Output of a DFT surrogate for real and hypothetical materials.

At the ML-r²SCAN+rVV10 level, a-Te0.37Hf0.29Se0.28In0.06 (remark: a learned potential made the glass) shows a density of 7.5 g/cm³. According to ML-r²SCAN+rVV10, a-Sb0.7Ge0.24Al0.06 (remark: a learned potential made the glass) has a density of 5.8 g/cm³. At the ML-r²SCAN+rVV10 level, amorphous B54Sb31Ba15 oxide (remark: a learned potential made the glass) shows a density of 4.1 g/cm³. According to ML-r²SCAN+rVV10, a-As0.86Ga0.07Si0.07 (remark: a learned potential made the glass) has a density of 4.7 g/cm³. At the ML-r²SCAN+rVV10 level, a-Zn0.46Zr0.41Mg0.13O1.41 (remark: a learned potential made the glass) shows a density of 5.3 g/cm³. According to ML-r²SCAN+rVV10, amorphous Si73Ti27 oxide (remark: a learned potential made the glass) has a density of 2.5 g/cm³. At the ML-r²SCAN+rVV10 level, amorphous Zr43La28Ta17Bi12 oxide (remark: a learned potential made the glass) shows a density of 6.6 g/cm³. According to ML-r²SCAN+rVV10, a-Ta0.74Ca0.26O2.11 (remark: a learned potential made the glass) has a density of 6.9 g/cm³. At the ML-r²SCAN+rVV10 level, a-Ti0.41Hf0.31Si0.28O2 (remark: a learned potential made the glass) shows a density of 5.1 g/cm³. At the ML-r2SCAN meta-GGA level, amorphous Mo0.52Ta0.42B0.06 alloy (remark: a learned potential made the glass) shows a density of 12.8 g/cm³. At the ML-r²SCAN+rVV10 level, a-Ag0.6S0.28Te0.1As0.02 (remark: a learned potential made the glass) shows a density of 7.1 g/cm³. According to ML-r2SCAN meta-GGA, amorphous W0.39P0.26Ni0.22B0.13 alloy (remark: a learned potential made the glass) has a density of 12.0 g/cm³. According to ML-r²SCAN+rVV10, a-La0.79Si0.15Zr0.06O1.6 (remark: a learned potential made the glass) has a density of 5.8 g/cm³. According to ML-r²SCAN+rVV10, a-Si0.33Al0.3Hf0.24Ti0.13O1.85 (remark: a learned potential made the glass) has a density of 4.5 g/cm³. According to ML-r²SCAN+rVV10, a-Si0.65Sn0.2B0.15O1.93 (remark: a learned potential made the glass) has a density of 2.9 g/cm³. According to ML-r²SCAN+rVV10, a-Si0.8Zr0.12La0.08O1.96 (remark: a learned potential made the glass) has a density of 2.9 g/cm³.